- a-Te0.61Ti0.26La0.1Ge0.03O1.95: ML-r2SCAN (remark: a learned potential made the glass) low-frequency dielectric constant 22.4
- KCr15S24 (P2), (1 0 0) surface plane: ML-r2SCAN work function Φ 4.53 eV
- Hf3Sn (Cmcm), Sn and Hf on each other's sites, charge: 0: ML-r2SCAN total energy change on exchanging the positions of two nearby atoms 1.83 eV
- R-3m PdCoO2(01-12) on Pnma SrY2O4(101): ML-r²SCAN+rVV10 with HSE06 band edges (remark: this method failed a lab check) n-type Schottky barrier 2.96 eV
- amorphous Ga57Pb24S19 oxide: ML-r2SCAN (remark: a learned potential made the glass) low-frequency dielectric constant 11.7
- Th4SbTbTa2N8 (C2/m): ML-r2SCAN compression modulus 169 GPa
- V11MoSn6 (P-31m): ML-r2SCAN estimated band gap 0.00 eV
- Hf3Zr2Ge2 (C2/m): ML-r2SCAN plasma frequency ω_p 2.81 eV
- Cs3Rh4OCl6F7 (P1): ML-HSE06 electronic part of the relative permittivity (ε_el) 3.46
- scandium in platinum at 550 K: ML-r2SCAN free energy of grain boundary segregation -0.17 eV
- Zr2Cu2Pt4P (R3m): ML-r2SCAN plasma frequency ω_p 3.30 eV
- IrO2 contact to c-BN (001): ML-r2SCAN interface energy per unit area -1.76 J/m2
- K2(OH)Br (P21/m): ML-r²SCAN+rVV10 E_form -1.67 eV/atom
- AlInN2 (100) [Pmc2_1] [wurtzite (11-20)] on top of BN (0001) [P6_3/mmc]: ML-r²SCAN+rVV10 with HSE06 band edges hole barrier from AlInN2 into BN 0.73 eV
- K2CoO3 (C2/m), absolute temperature 300 K: ML-r2SCAN monoisotopic lattice thermal conductivity 2.05 W m⁻¹ K⁻¹
- Sc2RhSn (P4/mmm): ML-r2SCAN electron-phonon resistivity at 300 K 26.7 μΩ-cm